Crystal; Space group; Functional; ion-clamped dielectric constant
MgCd2(PO4)2; P-1; ML-hybrid DFT (HSE06); 2.85
LuInO3; P63cm; ML-r2SCAN and r2SCAN+rVV10; 4.13